Mg4In2Ga3 intermetallic (C2/m), Ga_In–In_Ga double antisite, charge: 0 by ML-DFT-r2SCAN => ΔE for site exchange of a nearby atom pair -0.05 eV
amorphous As16Sb10S36Te38 by ML-r2SCAN with HSE06's shift (remark: a learned potential made the glass; this method failed a lab check) => estimated Tauc-plot optical bandgap 0.88 eV
Fe2NiO8Ta2 (P21/c) by ML-r2SCAN+U and HSE06 => total (electronic + ionic) dielectric constant 16.1
gadolinium zinc oxide (Gd2Zn2O5) (Pnma) by ML-DFT-r2SCAN => estimated electronic band gap 2.26 eV
gallium nickel copper silicide (GaNiCuSi2) (C222) by ML-DFT-r2SCAN => resistivity ρ at 300 K 13.6 μΩ cm
Au4Bi2K4PbTe3 (P-1) by ML-r2SCAN+rVV10 => effective mass of electrons 0.31 m_e
Sc15YMg4 (P4/mmm) by ML-DFT-r2SCAN => formation enthalpy 0.02 eV/atom
R-3m PtTe(0001)/P2/c scandium niobate (010) Schottky contact by ML-r2SCAN+rVV10 with HSE06 band edges (remark: this method failed a lab check) => barrier height ΦBn 2.04 eV
CeNb4Sn2PtS7 (C2) by ML-DFT-HSE06 => estimated electronic band gap 0.00 eV
interface of lead titanate with Sr0.5Ba0.5TiO3, (001) orientation, at the in-plane lattice constant of LaScO3 by an ML model of a dielectric-dependent hybrid + SOC (remark: this method failed a lab check) => conduction band step from PbTiO3 to Ba0.5Sr0.5TiO3 0.07 eV
MoNi4/SiGe(110) by ML-r2SCAN with HSE06 band edges (remark: this method failed a lab check) => barrier height ΦBn 0.71 eV
interface of Ga0.6875In0.3125As with Ga0.0625Al0.9375As, (001) orientation, at the in-plane lattice constant of In0.125Al0.875As by ML-HSE06 + SOC (remark: this method failed a lab check) => valence band step from Al0.9375Ga0.0625As to In0.3125Ga0.6875As 0.58 eV